Estimated by a model fitted to DFT

Calculations on a TiRu(111) (Pm$\bar{3}$m)/Na$_2$Se(111) (Fm$\bar{3}$m) junction with estimated r²SCAN+rVV10 (remark: this method failed a lab check: work of separation) yield a work of separation of 0.9 J/m².
Calculations on I4/mcm CuAl2(101) on I-42m Zr3GeO8(103) with estimated r²SCAN+rVV10 (remark: this method failed a lab check: work of separation) yield a work of separation of 2.4 J/m².
With estimated r²SCAN+rVV10, we obtain for the Ta$_2$C(01$\bar{1}$2)–Co(0001) interface (remark: this method has passed no lab check, and failed one on pairs that react) a work of separation of 4 J/m².
With estimated r²SCAN+rVV10, we obtain for an Ag(100) (Fm$\bar{3}$m)/MoO$_2$(100) (P4$_2$/mnm) junction a work of separation of 0.9 J/m².
With estimated r²SCAN+rVV10, we obtain for an YIr$_2$(100) (Fd$\bar{3}$m)/Os(10$\bar{1}$1) (P6$_3$/mmc) junction a work of separation of 4.9 J/m².
Calculations on a TiC(100) (Fm$\bar{3}$m)/CuSe$_2$(001) (Pnnm) junction with estimated r²SCAN+rVV10 yield a work of separation of 1.1 J/m².
With estimated r²SCAN+rVV10, we obtain for a TiW(110) (Fd$\bar{3}$m) [bcc (110)]/YH$_2$(111) (Fm$\bar{3}$m) junction a work of separation of 2.3 J/m².
Calculations on a Ca$_2$ZnN$_2$(001) (I4/mmm)/SrMg$_2$N$_2$(10$\bar{1}$1) (P$\bar{3}$m1) junction with estimated r²SCAN+rVV10 yield a work of separation of 1.6 J/m².